Within ML-r2SCAN+rVV10, a stack of two SrI₂ monolayers (remark: this method failed a lab check) is found to have a work of separation of 0.180 J/m².
a stack of two AcTe₂Se monolayers was studied in ML-r2SCAN+rVV10 (remark: this method failed a lab check), where its work of separation equals 0.361 J/m².
bilayer MgCu3Br2(OH)6 was studied in ML-r2SCAN+rVV10 (remark: this method failed a lab check), where its work of separation equals 0.684 J/m².
Within ML-r2SCAN+rVV10, a stack of two Au₂Te₃O₁₀ monolayers (remark: this method failed a lab check) is found to have a work of separation of 0.583 J/m².
bilayer AsI3 was studied in ML-r2SCAN+rVV10 (remark: this method failed a lab check), where its work of separation equals 0.209 J/m².
Within ML-r2SCAN+rVV10, a stack of two Bi₃Se₄ monolayers (remark: this method failed a lab check) is found to have a work of separation of 0.315 J/m².
Within ML-r2SCAN+rVV10, a stack of two FeC₂N₂Te₂ monolayers (remark: this method failed a lab check) is found to have a work of separation of 0.250 J/m².
a stack of two TaMnTe₃ monolayers was studied in ML-r2SCAN+rVV10 (remark: this method failed a lab check), where its work of separation equals 0.327 J/m².
a stack of two NiI₂ monolayers was studied in ML-r2SCAN+rVV10 (remark: this method failed a lab check), where its work of separation equals 0.228 J/m².
Within ML-r2SCAN+rVV10, bilayer CaSeO3 (remark: this method failed a lab check) is found to have a work of separation of 0.311 J/m².
Within ML-r2SCAN+rVV10, a stack of two Hf₃Br₈ monolayers (remark: this method failed a lab check) is found to have a work of separation of 0.227 J/m².
a stack of two Nb₂V₆Cl monolayers was studied in ML-r2SCAN+rVV10 (remark: this method failed a lab check), where its work of separation equals 0.417 J/m².
a stack of two InSiSe₃ monolayers was studied in ML-r2SCAN+rVV10 (remark: this method failed a lab check), where its work of separation equals 0.251 J/m².
Within ML-r2SCAN+rVV10, a stack of two ZrNbSe₄ monolayers (remark: this method failed a lab check) is found to have a work of separation of 0.339 J/m².
Within ML-r2SCAN+rVV10, a stack of two CoCl₂ monolayers (remark: this method failed a lab check) is found to have a work of separation of 0.207 J/m².
Within ML-r2SCAN+rVV10, a stack of two MgMoTeO₆ monolayers (remark: this method failed a lab check) is found to have a work of separation of 0.513 J/m².